Machine-learning estimates, not calculations

## tetragonal Zr<sub>2</sub>Ni(110)/rhombohedral InSe(0001)
surrogate r²SCAN+rVV10 results
remark: this method failed a lab check: work of separation
work per unit area to separate the interface into two free surfaces: 2.19 J/m²

## tetragonal NbP(101)/tetragonal MoSi<sub>2</sub>(101)
surrogate r²SCAN+rVV10 results
work per unit area to separate the interface into two free surfaces: 3.1 J/m²

## oP<sub>10</sub>-CrB<sub>4</sub>(100)/cubic RuAl(110)
surrogate r²SCAN+rVV10 results
work per unit area to separate the interface into two free surfaces: 4.73 J/m²

## Cmce CoGe2(201) on F-43m NdPdBi(110)
surrogate r²SCAN+rVV10 results
remark: this method failed a lab check: work of separation
work per unit area to separate the interface into two free surfaces: 1.87 J/m²

## orthorhombic Sr<sub>2</sub>Nb<sub>2</sub>O<sub>7</sub>(010)/cubic GaP(100)
surrogate r²SCAN+rVV10 results
work per unit area to separate the interface into two free surfaces: 0.61 J/m²

## body-centered tetragonal In(101)/hexagonal Ni<sub>3</sub>N(11-21)
surrogate r²SCAN+rVV10 results
work per unit area to separate the interface into two free surfaces: 2.64 J/m²

## Ce(111) on Mo-ended Mo2B(001) (CuAl2 structure)
surrogate r²SCAN+rVV10 results
remark: this method has passed no lab check, and failed one on pairs that react
reversible work per unit area to separate the interface into two free surfaces: 3.69 J/m²

## Im-3m V(100) on P4/mbm Mo3B2(201)
surrogate r²SCAN+rVV10 results
work per unit area to separate the interface into two free surfaces: 4.66 J/m²

## bcc Ta(110)/TiSi<sub>2</sub>(021) (Cmcm)
surrogate r²SCAN+rVV10 results
work per unit area to separate the interface into two free surfaces: 4.04 J/m²

## tetragonal Ta<sub>2</sub>Si(101)/cubic TmAu(110)
surrogate r²SCAN+rVV10 results
work per unit area to separate the interface into two free surfaces: 2.97 J/m²

## C2/m Sr2Ru3O10(100) on Pm-3m BaMoO3(111)
surrogate r²SCAN+rVV10 results
work per unit area to separate the interface into two free surfaces: 3.21 J/m²

## Ti(0001) on CaZrO3(001) (orthorhombic perovskite structure)
surrogate r²SCAN+rVV10 results
remark: this method failed a lab check: a work of adhesion's change between two substrates
reversible work per unit area to separate the interface into two free surfaces: 2.49 J/m²

## monoclinic HfZrO<sub>4</sub>(001) [ferroelectric hafnia (100)]/rock-salt TbN(100)
surrogate r²SCAN+rVV10 results
work per unit area to separate the interface into two free surfaces: 1.82 J/m²

## bcc W(111)/cubic SrMg(111)
surrogate r²SCAN+rVV10 results
work per unit area to separate the interface into two free surfaces: 2.73 J/m²

## cubic VH<sub>2</sub>(110)/rhombohedral Ti<sub>8</sub>C<sub>5</sub>(01-12)
surrogate r²SCAN+rVV10 results
work per unit area to separate the interface into two free surfaces: 3.74 J/m²

## Pm-3n W(100) on P-3m1 Ta2C(0001)
surrogate r²SCAN+rVV10 results
work per unit area to separate the interface into two free surfaces: 5.94 J/m²

## cubic HfRu(100)/cubic ThN(111)
surrogate r²SCAN+rVV10 results
work per unit area to separate the interface into two free surfaces: 5.04 J/m²

## cubic Ir(111)/tetragonal ZnF<sub>2</sub>(110)
surrogate r²SCAN+rVV10 results
remark: this method failed a lab check: work of separation
work per unit area to separate the interface into two free surfaces: 0.75 J/m²

## B2 HoRh(110)/scheelite CaWO<sub>4</sub>(101)
surrogate r²SCAN+rVV10 results
remark: this method failed a lab check: work of separation
work per unit area to separate the interface into two free surfaces: 1.29 J/m²

## tetragonal TiSb<sub>2</sub>(101)/orthorhombic Na<sub>2</sub>PtO<sub>2</sub>(011)
surrogate r²SCAN+rVV10 results
remark: this method failed a lab check: work of separation
work per unit area to separate the interface into two free surfaces: 0.9 J/m²

## orthorhombic V<sub>2</sub>B<sub>3</sub>(010)/orthorhombic Cu<sub>3</sub>Ge(100)
surrogate r²SCAN+rVV10 results
work per unit area to separate the interface into two free surfaces: 3.47 J/m²

## cubic MgPd(100)/monoclinic Ga<sub>2</sub>S<sub>3</sub>(010)
surrogate r²SCAN+rVV10 results
remark: this method failed a lab check: work of separation
work per unit area to separate the interface into two free surfaces: 1.31 J/m²

## bcc Nb(110)/cubic YP(100)
surrogate r²SCAN+rVV10 results
work per unit area to separate the interface into two free surfaces: 2.44 J/m²

## L12 NbIr<sub>3</sub>(100)/rutile IrO<sub>2</sub>(110)
surrogate r²SCAN+rVV10 results
work per unit area to separate the interface into two free surfaces: 4.1 J/m²